Estimated by a model fitted to DFT

ML-predicted r2SCAN run on CaF2 (Fm-3m), Ta migration by the interstitial mechanism, fluorite-type, charge +3 finished: migration barrier = 2.34 eV
estimated r2SCAN run on SiC (P63mc, no. 186), Mn_i diffusion, 4H, +2 charge state finished: migration barrier = 2.78 eV
estimated r2SCAN run on In2O3 (Ia-3, no. 206), V_O-mediated N_O diffusion, bixbyite, +3 charge state finished: migration barrier = 1.43 eV
ML-HSE06 run on Si2N2O (Cmc21, no. 36), Te_i diffusion, orthorhombic, -2 charge state finished: migration barrier = 1.02 eV